Properties predicted by machine learning for possibly hypothetical materials:

PtNdF<sub>7</sub> (P-3m1) by ML-r²SCAN0 -> electronic part of the relative permittivity (ε<sub>el</sub>) 2.32
lutetium tantalate (P2/c), lithium in an interstitial position by an ML model of the study of a defect (r²SCAN, against HSE06's band edges) (remark: further charges may be stable) -> formation energy of the defect with the Fermi level at mid-gap, under growth conditions that favour it -0.22 eV